non-crystalline Sc20Nb9.1Ga7.3O63.6
functional: ML-r2SCAN
remark: a learned potential made the glass
static relative permittivity: 20.2

FeIrSn (P63/mmc, #194), (10-12) facet
functional: an ML model of the study of adsorption in HSE06 (starting from r2SCAN's structures)
DFT-HSE06 adsorption energy of atomic chlorine: -1.06 eV

Ca6N3I2Cl (P-3m1, #164)
functional: ML-r2SCAN
average lattice thermal conductivity κ_L at 300 K without isotope scattering (Boltzmann transport equation, r2SCAN): 4.0 W/(m·K)

N9O17 (P-1, #2), neutral O vacancy (V_O), O-rich growth conditions
functional: ML-r2SCAN+U
energy of formation: 0.49 eV

La(111) on TaN-ended Ta2N(−12−11) (ε-Fe2N structure)
functional: ML-r2SCAN+rVV10
remark: this method failed a lab check
work of separation: 2.81 J m⁻²

Zr3Co2Pd (P4/mmm, #123)
functional: ML-PBEsol
ρ(300 K): 35.0 μΩ cm

ScNiSn (P63mc, #186)
functional: ML-r2SCAN
formation enthalpy: -0.65 eV/atom

CoPt on AlGaAs2(001)
functional: ML-r2SCAN
interfacial energy σ: 0.49 J m⁻²

Fe2CoNi5 (Pbam)
functional: ML-r2SCAN
bare plasma frequency ω_pl: 6.06 eV

Ca2HfAs4PbO16 (P21/c)
functional: ML-HSE06
estimated E_gap: 3.76 eV

Zn4P6N12S (I-43m, #217), C replacing N (C_N)
functional: ML-r2SCAN with HSE06 band edges
remark: further charges may be stable
charge-state transition level (+1/0) referenced to the VBM: 0.51 eV

La2Ni2Au (Cmmm, #65), (010) facet
functional: ML-RPBE
RPBE adsorption energy of CH3: 0.69 eV

amorphous Ga88Sr12 oxynitride with 24% N
functional: ML-r2SCAN
remark: a learned potential made the glass
per-atom formation energy: -1.94 eV/atom

Ba12Br5F19 (P-62m, #189)
functional: ML-r2SCAN
ε(0): 9.7

Ca3GeO (Pm-3m, #221), As replacing Ge (As_Ge)
functional: ML-r2SCAN with HSE06 band edges
remark: further charges may be stable
charge-state transition level (+1/0) referenced to the VBM: 0.47 eV

In3O5 (P1, #1)
functional: ML-r2SCAN+U
remark: without LO-TO splitting
ω_max(Γ): 731 1/cm

IrP3(100) [Im-3] grown on Ge(110) [Fd-3m]
functional: ML-r2SCAN+rVV10 with HSE06 band edges
barrier height for holes going from the film to the substrate: 0.52 eV

Cd3Pb4O7 (Cmc21, #36)
functional: ML-HSE06
estimated E_gap: 2.49 eV

LaPtAg (Imma, #74)
functional: ML-r2SCAN
incompressibility: 102 GPa

Ti3TaC4 (Pm-3m)
functional: ML-r2SCAN
mean linear CTE at 300 K: 5.8 ppm/°C

SrCaFeAsO6 (P-1, #2), temperature: 300 K
functional: ML-r2SCAN+U
monoisotopic lattice thermal conductivity: 3.5 W/(m·K)

P21/c MoO2(10-1) on Ibam SiS2(010), fit 4
functional: ML-r2SCAN+rVV10
remark: this method failed a lab check
work of separation: 0.22 J m⁻²

Cd0.1875Mg0.8125Se/Cd0.375Mg0.625S0.9375Se0.0625 on In0.8125Ga0.1875P(001)
functional: ML-HSE06+SOC
remark: this method failed a lab check
barrier height for holes going from the first layer to the second layer: 0.45 eV

YSnZnSi6O (R-3m, #166), (01-18) facet
functional: ML-r2SCAN
surface formation energy: 1.19 J m⁻²